Predictions of a model fitted to DFT for real and hypothetical materials.

Calculations on MoN in contact with β-Ga₂O₃(2̄01) with ML-DFT-r2SCAN yield an interface energy of -2.30 J/m².
Calculations on CoAl in contact with CdSe(0001) with ML-DFT-r2SCAN yield an interface energy of 0.96 J/m².
Calculations on V₃Si in contact with GaN(101̄0) with ML-DFT-r2SCAN yield an interface energy of 1.52 J/m².
With ML-DFT-r2SCAN, we obtain for Mo₃Ge in contact with Ga₂AsP(001) an interface energy of 1.25 J/m².
With ML-DFT-r2SCAN, we obtain for W2B on Si(110) an interface energy of 1.53 J/m².
Calculations on TaSi2 on AlGaSb2(110) with ML-DFT-r2SCAN yield an interface energy of 1.54 J/m².
With ML-DFT-r2SCAN, we obtain for HfW₂ in contact with F-terminated diamond(111) an interface energy of -3.24 J/m².
Calculations on GdSi₂ in contact with InP(110) with ML-DFT-r2SCAN yield an interface energy of -0.38 J/m².
Calculations on Y₃Ge₅ in contact with AlGaN₂(101̄0) with ML-DFT-r2SCAN yield an interface energy of 0.60 J/m².
Calculations on Y in contact with H-terminated diamond(001) with ML-DFT-r2SCAN yield an interface energy of 1.00 J/m².
Calculations on ScSn₂ in contact with 6H-SiC(0001) with ML-DFT-r2SCAN yield an interface energy of 1.26 J/m².
Calculations on TaCr₂ in contact with AlGaN₂(0001) with ML-DFT-r2SCAN yield an interface energy of 1.22 J/m².